Predictions of a model fitted to DFT for known or invented materials

compound	functional	remark	result
a-Sb21Te20Se59	ML-r²SCAN+D3	a learned potential made the glass	energy of formation per atom -0.03 eV/atom
TiGa3 on 3C-SiC(001)	ML-r²SCAN with HSE06 band edges	this method failed a lab check	n-SBH 0.37 eV